A fitted model's guesses for materials that may not exist:

Calculations on the Rh-Cu-Al compound RhCuAl3 (space group P3m1) with ML-DFT-r2SCAN yield a bulk modulus of 144 GPa.
Calculations on SrZnGeAs2 (space group R-3m) with ML-DFT-r2SCAN yield a bulk modulus of 56 GPa.
With ML-DFT-r2SCAN, we obtain for the Hf-Co-Al compound HfCo4Al8 (space group I4/mmm) a bulk modulus of 150 GPa.
With ML-DFT-PBEsol, we obtain for TmPdB4 (thulium palladium boride) (space group Pm) a bulk modulus of 200 GPa.
With ML-DFT-r2SCAN, we obtain for Mg2CdS3 (magnesium cadmium sulfide) (space group Fdd2) a bulk modulus of 59 GPa.
Calculations on V2Si2O8(OCl)2·Cl2O (space group P-1) with ML-r²SCAN+U+rVV10 yield a bulk modulus of 21 GPa.
Calculations on Ni5Mn (space group P6/mmm) with ML-DFT-r2SCAN yield a bulk modulus of 192 GPa.
Calculations on Nb8In3Mo4Se15 (niobium indium molybdenum selenide) (space group I-4m2) with ML-DFT-r2SCAN yield a bulk modulus of 75 GPa.